| compound | functional | unrelaxed work of adhesion [J/m2] |
|---|---|---|
| 1L-α-In2Se3 (tetrahedral In down) on a PdTe2 electrode | ML-r2SCAN+rVV10 | 0.28 |
| 1L-arsenene on an Y (0001) electrode | ML-r2SCAN+rVV10 | 4.03 |
| monolayer GaS on Re(10-10) | ML-r2SCAN+rVV10 | 1.67 |
| 1L-phosphorene on a Rh (110) electrode | ML-r2SCAN+rVV10 | 5.04 |
| monolayer ZrNCl on TiC(100) | ML-r2SCAN+rVV10 | 0.37 |
| 1L-GaTe on a ZrN (100) electrode | ML-r2SCAN+rVV10 | 1.00 |
| 1L-MoSSe (S side down) on an Al (111) electrode | ML-r2SCAN+rVV10 | 0.47 |
| 1L-BiOBr on an As (0001) electrode | ML-r2SCAN+rVV10 | 0.24 |
| 1L-WSSe (Se side down) on an AuIn2 (111) electrode | ML-r2SCAN+rVV10 | 0.39 |
| 1L-MoSe2 on a TiSe2 electrode | ML-r2SCAN+rVV10 | 0.28 |
| monolayer phosphorene on NiTe2 | ML-r2SCAN+rVV10 | 0.34 |
| 1L-BiOI on a Cu3Au (111) electrode | ML-r2SCAN+rVV10 | 0.47 |
| monolayer PtTe2 on As(0001) | ML-r2SCAN+rVV10 | 0.30 |
| 1L-MoSi2N4 on a Td-WTe2 electrode | ML-r2SCAN+rVV10 | 0.26 |
| 1L-PdSe2 on a Cu (100) electrode | ML-r2SCAN+rVV10 | 2.01 |
| monolayer WSi2N4 on Pd(111) | ML-r2SCAN+rVV10 | 0.62 |
| 1L-SnO on a Zn (0001) electrode | ML-r2SCAN+rVV10 | 0.40 |
| 1L-GaTe on a Co (10-10) electrode | ML-r2SCAN+rVV10 | 1.02 |
| 1L-GaTe on a VN (100) electrode | ML-r2SCAN+rVV10 | 0.40 |
| 1L-SnS2 on an Al (111) electrode | ML-r2SCAN+rVV10 | 6.66 |
| 1L-phosphorene on a Ru (10-10) electrode | ML-r2SCAN+rVV10 | 5.21 |
| 1L-SnS on a TaS2 electrode | ML-r2SCAN+rVV10 | 0.44 |
| 1L-ZrSe3 on a Pt (100) electrode | ML-r2SCAN+rVV10 | 2.18 |
| monolayer HfS2 on CoSi2(110) | ML-r2SCAN+rVV10 | 0.53 |